Neural-network predictions for possibly hypothetical materials (not first-principles results).

[ML-r²SCAN with HSE06 band edges] Mn(SeO3)2 (No. 14), Ga at the Mn position (Ga_Mn), at the allowed chemical potentials that minimize its formation energy (remark: further charges may be stable): defect formation energy E^f for a mid-gap Fermi level = 1.15 eV
[ML-r²SCAN with HSE06 band edges] Pb5ZrTi4O15 (Cmm2), In on Pb's site, in the growth that favours it most (remark: further charges may be stable): defect formation energy E^f for a mid-gap Fermi level = 1.01 eV
[ML-r²SCAN+rVV10 with HSE06 band edges] LiBaAs (No. 187), Mo at the As position (Mo_As), at the allowed chemical potentials that minimize its formation energy (remark: further charges may be stable): defect formation energy E^f for a mid-gap Fermi level = 2.63 eV
[ML-r²SCAN with HSE06 band edges] BaSr3Cu8(BO3)8 (P222), Ba on Cu's site, in the growth that favours it most (remark: further charges may be stable): defect formation energy E^f for a mid-gap Fermi level = 2.87 eV
[ML-r²SCAN with HSE06 band edges] C30H36S4 (No. 2), native S interstitial (S_i), at the allowed chemical potentials that minimize its formation energy (remark: further charges may be stable): defect formation energy E^f for a mid-gap Fermi level = 0.82 eV
[ML-r²SCAN with HSE06 band edges] ordered ZnGeAs1.5P0.5 (No. 5), Sb at the Ge position (Sb_Ge), at the allowed chemical potentials that minimize its formation energy (remark: further charges may be stable): defect formation energy E^f for a mid-gap Fermi level = 1.03 eV
[ML-r²SCAN+rVV10 with HSE06 band edges] GeSb2Te4 (No. 160), H in an interstitial position (H_i), at the allowed chemical potentials that minimize its formation energy (remark: further charges may be stable): defect formation energy E^f for a mid-gap Fermi level = 1.55 eV
[ML-r²SCAN with HSE06 band edges] ordered ZnSe0.8S0.2 (No. 160), Tm at the Zn position (Tm_Zn), at the allowed chemical potentials that minimize its formation energy (remark: further charges may be stable): defect formation energy E^f for a mid-gap Fermi level = 0.82 eV
[an ML model of the study of a defect (r²SCAN, against HSE06's band edges, with one trapped carrier's self-interaction removed)] MgMo2O7 (P21/c), interstitial H (remark: further charges may be stable): mid-gap defect formation energy in the most favourable chemical-potential limit = 0.35 eV
[ML-r²SCAN with HSE06 band edges] LaSiP3 (No. 33), antisite La on the Si sublattice (La_Si), at the allowed chemical potentials that minimize its formation energy (remark: further charges may be stable): defect formation energy E^f for a mid-gap Fermi level = 2.69 eV
[an ML model of the study of a defect (r²SCAN, against HSE06's band edges)] LaAg5F8 (No. 119), Mg at the La position (Mg_La) (remark: further charges may be stable): mid-gap defect formation energy in the most favourable chemical-potential limit = 0.65 eV
[ML-r²SCAN+rVV10 with HSE06 band edges] Li2ZnGeTe3S (No. 8), missing Te atom (v_Te), at the allowed chemical potentials that minimize its formation energy (remark: further charges may be stable): defect formation energy E^f for a mid-gap Fermi level = 1.66 eV
[ML-r²SCAN with HSE06 band edges] InO (I4/mmm), Cl on O's site, in the growth that favours it most (remark: further charges may be stable): defect formation energy E^f for a mid-gap Fermi level = 0.84 eV
[ML-r²SCAN+rVV10 with HSE06 band edges] AgMn2TlSe4 (No. 8), missing Se atom (v_Se), at the allowed chemical potentials that minimize its formation energy (remark: further charges may be stable): defect formation energy E^f for a mid-gap Fermi level = 1.57 eV
[ML-r²SCAN with HSE06 band edges] Ca2BiV3O11 (No. 99), Mo at the vanadium position (Mo_V), at the allowed chemical potentials that minimize its formation energy (remark: further charges may be stable): defect formation energy E^f for a mid-gap Fermi level = -0.51 eV
[ML-r²SCAN+rVV10 with HSE06 band edges] MgTe (No. 216), Li at the Mg position (Li_Mg), at the allowed chemical potentials that minimize its formation energy (remark: further charges may be stable): defect formation energy E^f for a mid-gap Fermi level = 0.16 eV